# Learned estimates of DFT results (not simulated directly)

Calculations on tetragonal HfTa$_2$Mn$_6$Nb$_5$W$_2$ (No. 99) with ML-r²SCAN yield a lowest plasma frequency of 2.39 eV. With ML-r²SCAN, we obtain for CaPt2Ge2 (P4/nmm) a cohesive energy of 5.07 eV/atom.